Machine-learning estimates, not calculations

Compound  Functional  Remark  Work of separation [J/m²]
Ca(110)/OsSb$_2$(110) junction  ML-estimated r²SCAN+rVV10  this method failed a lab check: work of separation  2.11
SrZnO$_2$(001)/Bi$_2$O$_2$Se(101) junction  ML-estimated r²SCAN+rVV10  -  0.68
Ca(001) deposited on anti-CdI2-structured Nb$_2$C(0001)  ML-estimated r²SCAN+rVV10  this method has passed no lab check, and failed one on pairs that react  2.23
Co$_2$Si(001)/Sr$_2$ZnN$_2$(001) junction  ML-estimated r²SCAN+rVV10  this method failed a lab check: work of separation  2.1
TiAl(101)/YbPd(111) junction  ML-estimated r²SCAN+rVV10  -  3.14
VRh$_3$(110)/YGa$_2$(11$\bar{2}$0) junction  ML-estimated r²SCAN+rVV10  -  3.61
CoPt(001)/Ho(10$\bar{1}$1) junction  ML-estimated r²SCAN+rVV10  -  4.44
FeAl$_3$Si$_2$(110)/Rb$_2$O(111) junction  ML-estimated r²SCAN+rVV10  this method failed a lab check: work of separation  0.49
P42/mnm RuO2(110) on I4/m Zr5Te4(110)  ML-estimated r²SCAN+rVV10  -  2.43
Ta$_2$GaC(0001)/MgB$_2$(10$\bar{1}$1) junction  ML-estimated r²SCAN+rVV10  -  4.27
Nd$_2$O$_2$Te(103)/AlSb(110) junction  ML-estimated r²SCAN+rVV10  -  0.77
Bi$_2$Te$_3$(0001)/BiOF(001) junction  ML-estimated r²SCAN+rVV10  -  0.28
Hf$_5$Ge$_3$(10$\bar{1}$0)/CdZnTe$_2$(100) [zincblende (110)] junction  ML-estimated r²SCAN+rVV10  this method failed a lab check: work of separation  1.87
I41/amd Sn(101) on Pm-3m LaPd3(111)  ML-estimated r²SCAN+rVV10  -  2.15
SrHg(110)/SrTiO$_3$(110) junction  ML-estimated r²SCAN+rVV10  this method failed a lab check: work of separation  1.63
AlB$_2$(0001)/rhombohedral InSe(0001) junction  ML-estimated r²SCAN+rVV10  this method failed a lab check: work of separation  0.35
P-6m2 NbN(10-11) on Pm-3m FeCo(110)  ML-estimated r²SCAN+rVV10  -  3.99
Pm-3m K3OI(100) on Pnma TcP3(100)  ML-estimated r²SCAN+rVV10  -  0.8
Ge(100)/Ca$_4$As$_2$O(001) junction  ML-estimated r²SCAN+rVV10  -  0.98
Pm-3n Nb3Ge(110) on Pbcn Mo2C(010)  ML-estimated r²SCAN+rVV10  -  5.38
Cmcm TiSi2(010) on Cmcm Al2TiO5(011)  ML-estimated r²SCAN+rVV10  this method failed a lab check: work of separation  1.42
P4/mbm Mo3B2(110) on Fm-3m CoSi2(111)  ML-estimated r²SCAN+rVV10  -  4.38
Rh(001) deposited on lithiophosphate-structured Li$_3$PO$_4$(110)  ML-estimated r²SCAN+rVV10  this method failed a lab check: a work of adhesion's change between two substrates  0.69
W$_2$C(010)/CoPt(100) junction  ML-estimated r²SCAN+rVV10  -  4.75